Estimated by a model fitted to DFT

crystal  method  remark  work of separation W$_{sep}$ [J m-2]
Fm-3m ZrC(100) on P21/m TiS3(001)  estimated r2SCAN+rVV10  this method failed a lab check: work of separation  1.5
P$\bar{4}$m2 Si$_{3}$Ge(210) [diamond structure (310)] on a P2$_{1}$/c La$_{2}$Si$_{2}$O$_{7}$(001) substrate  estimated r2SCAN+rVV10  -  1.7
Fm$\bar{3}$m ScSe(100) on a P6$_{3}$/mmc Hf(0001) substrate  estimated r2SCAN+rVV10  -  2.1
I4$_{1}$md TaAs(001) on a Fm$\bar{3}$m Rb$_{2}$TeCl$_{6}$(100) substrate  estimated r2SCAN+rVV10  this method failed a lab check: work of separation  0.5
P6$_{3}$/mmc Pt$_{2}$Si$_{3}$(0001) on a P4/nmm HfSiS(001) substrate  estimated r2SCAN+rVV10  -  0.9
Fm$\bar{3}$m PbS(111) on a Fm$\bar{3}$m AgBr(111) substrate  estimated r2SCAN+rVV10  -  0.9
Pna2$_{1}$ MgGeN$_{2}$(100) on a Pmn2$_{1}$ Cu$_{2}$CdSiSe$_{4}$(110) substrate  estimated r2SCAN+rVV10  -  0.7
P$\bar{6}$m2 MoP(10$\bar{1}$0) on a P$\bar{3}$m1 Sm$_{2}$O$_{2}$S(0001) substrate  estimated r2SCAN+rVV10  this method failed a lab check: work of separation  1
P63/mmc Ru(0001) on I-42d ZnSnP2(101)  estimated r2SCAN+rVV10  this method failed a lab check: work of separation  2.7
P6$_{3}$/mmc Ti$_{2}$AlN(0001) on an I222 Ag$_{2}$BaSnS$_{4}$(010) substrate  estimated r2SCAN+rVV10  this method failed a lab check: work of separation  3
R-3m RbTbSe2(0001) on Fm-3m GeTe(111)  estimated r2SCAN+rVV10  -  0.5
Fm$\bar{3}$m Rh(111) on a Fd$\bar{3}$m Bi$_{2}$Ru$_{2}$O$_{7}$(111) substrate  estimated r2SCAN+rVV10  -  2.5
P6$_{3}$/mmc MoS$_{2}$(0001) on a R$\bar{3}$c Ga$_{2}$O$_{3}$(0001) substrate  estimated r2SCAN+rVV10  -  0.4
Im-3m Nb(111) on R3m Sb2TeSe2(0001)  estimated r2SCAN+rVV10  this method failed a lab check: work of separation  2.9
Cmcm YGe(001) on a Fm$\bar{3}$m Li$_{2}$S(110) substrate  estimated r2SCAN+rVV10  this method failed a lab check: work of separation  1
I4/mmm TiGa$_{3}$(112) on a Fm$\bar{3}$m Pd(110) substrate  estimated r2SCAN+rVV10  -  4
Fd$\bar{3}$m CoAl$_{2}$O$_{4}$(100) on a Pa$\bar{3}$ RuSe$_{2}$(100) substrate  estimated r2SCAN+rVV10  -  1.7
Fm$\bar{3}$m YSb(100) on a Fm$\bar{3}$m LuS(100) substrate  estimated r2SCAN+rVV10  -  0.8
Os(0001) on Sn-ended Zr2SnC(0001) (211 MAX structure)  estimated r2SCAN+rVV10  this method has passed no lab check, and failed one on pairs that react  3.8
I4/mmm Dy$_{2}$O$_{2}$Te(102) on a F$\bar{4}$3m ZnS(100) substrate  estimated r2SCAN+rVV10  -  0.9
P4/mbm Hf$_{3}$Si$_{2}$(100) on a Pm$\bar{3}$m CoGa(110) substrate  estimated r2SCAN+rVV10  -  3.4
Im$\bar{3}$m Fe(100) on a P$\bar{3}$m1 SrZn$_{2}$P$_{2}$(10$\bar{1}$1) substrate  estimated r2SCAN+rVV10  this method failed a lab check: work of separation  2.4
R$\bar{3}$m As(0001) on a Cmcm YGe(010) substrate  estimated r2SCAN+rVV10  -  1.3
P42/mnm RuO2(110) on F-43m BeSe(110)  estimated r2SCAN+rVV10  this method failed a lab check: work of separation  1.2